Machine-learning estimates, not calculations

formula	functional	remark	work of separation [J/m2]
bcc Cr (110)/hexagonal Pt2B (10-10)	ML-estimated r2SCAN+rVV10	-	4.74
I4/mcm Ni2B(110) on Im-3m W(110)	ML-estimated r2SCAN+rVV10	-	5.22
P63/mmc Mg(0001) on Pm-3m ScPd3(110)	ML-estimated r2SCAN+rVV10	-	3.2
ε-GaSe (0001)/hexagonal TlInS2 (0001)	ML-estimated r2SCAN+rVV10	-	0.21
tetragonal Ba3TiS5 (001)/tetragonal LaOBr (001)	ML-estimated r2SCAN+rVV10	-	0.46
B2 ErMg (110)/C15 YPt2 (111)	ML-estimated r2SCAN+rVV10	-	3.43
Td-WTe2 (001)/cubic AlP (110)	ML-estimated r2SCAN+rVV10	this method failed a lab check: work of separation	0.25
rock-salt CdO (100)/perovskite SrBiO3 (10-1)	ML-estimated r2SCAN+rVV10	-	1.29